Approximate values: calculated results with some random noise added.

Checked the approximate HSE06 binding energy (positive if they attract) (between neutral defects) for a nearest-neighbor P(Ge)–Hf(Ge) pair in α-quartz GeO2 and got about 0.64 eV.
The value we adopt for the approximate HSE06 binding energy (positive if they attract) (between neutral defects) of a nearest-neighbor H(i)–Na(Zn) pair in wurtzite ZnO (remark: a level of Na_Zn may be missing) is about 3.4 eV.
When a nearest-neighbor Sn(Ga)–Li(Ga) pair in wurtzite GaN is treated with approximate HSE06, the binding energy (positive if they attract) (between neutral defects) is about 3.11 eV.
Question: For a nearest-neighbor Vac(Si)–B(C) pair in 3C-SiC (remark: B_C–v_Si(0) can rearrange into a lower defect; v_Si can rearrange into a lower defect), what is the binding energy (positive if they attract) (between neutral defects) in approximate HSE06? Answer: about 1.7 eV.
Approximate HSE06 | Ca on Al's site next to interstitial H in wurtzite AlN (P63mc) | binding energy (positive if they attract) (between neutral defects) | 5.13 eV
For the binding energy (positive if they attract) (between neutral defects) of a nearest-neighbor La(Zr)–Ga(Hf) pair in HfZrO4 (Pc, No. 7, ordered arrangement of the alloy atoms) (remark: the host may rearrange around Ga_Hf–La_Zr(0)), approximate HSE06 yields 1.68 eV.
[approximate HSE06] The binding energy (positive if they attract) (between neutral defects) for B on Si's site next to P on C's site in 4H-SiC (P63mc) (remark: B_Si–P_C(0) can rearrange into a lower defect) is 4.4 eV.
According to approximate HSE06, the binding energy (positive if they attract) (between neutral defects) for O on As's site next to O on As's site in zinc-blende AlAs (F-43m) (remark: the host may rearrange around O_As–O_As(0)) equals about 1.9 eV.
Estimated binding energy (positive if they attract) (between neutral defects) for a nearest-neighbor Vac(O)–Vac(O) pair in baddeleyite (ZrO2) (approximate HSE06): about 0.34 eV.
